Learned estimates of DFT results for materials that may not exist (not simulated directly):

compound  space group  system  method  remark  result
Ni2SiO4  I41/amd, No. 141  -  ML-r²SCAN  -  formation enthalpy -2.00 eV/atom
B-Ni-Co glass (32 at.% Ni and 28 at.% Co, balance B)  -  -  ML-r²SCAN  a learned potential made the glass  mass density (ρ) 7.68 g/cm3
Ca2AlCrO5  Ima2, No. 46  (110) surface plane  ML-r²SCAN  -  ionization potential 3.50 eV
Y3Cu3Ga8  C2/m, No. 12  (100) surface plane  ML-r²SCAN  -  γ_surf 1.18 J m⁻²
amorphous Al70P24Ga6 oxide  -  -  ML-r²SCAN+rVV10  a learned potential made the glass  mass density (ρ) 3.01 g/cm3
Be3SiAs2Po2  P-4m2  -  ML-r²SCAN+rVV10  -  formation enthalpy -0.16 eV/atom
BaAu2Ge2  I4/mmm, No. 139  -  ML-r²SCAN  -  direction-averaged coefficient of linear thermal expansion (CLTE) at 300 K 18.9 ppm/°C
Lu3Cu4Ge4  Immm, No. 71  -  ML-HSE  -  predicted electronic band gap 0.00 eV
Tl2TaNb2S6  R32, No. 155  -  ML-r²SCAN+rVV10  -  predicted electronic band gap 0.00 eV
ML h-BN contacted by Pt3Sn(111)  -  -  ML-r²SCAN+rVV10 with HSE06 band edges  this method failed a lab check  electron Schottky barrier 3.64 eV
MgYAlS4  I-4, No. 82  (110) surface plane  ML-r²SCAN  -  r²SCAN adsorption energy of H 0.88 eV
ordered BeSiAs1.5P0.5  C2, No. 5  erbium at the silicon position  ML-HSE  further charges may be stable; 4f levels left out  acceptor level (-1/0) above E_v 0.14 eV
Na2CuSiO4  C2221, No. 20  -  ML-r²SCAN  without LO-TO splitting  highest Γ-point phonon frequency 974 1/cm
C14H14O6  P-1, No. 2  -  ML-r²SCAN+rVV10  without LO-TO splitting  highest Γ-point phonon frequency 3299 1/cm
BaSr4Au2O8  I4/mmm, No. 139  gold-on-barium antisite  ML-HSE  further charges may be stable  donor level (0/+1) above E_v 1.19 eV
Pd3VTe8  C2/m, No. 12  (021) surface plane  ML-r²SCAN  -  WF 4.93 eV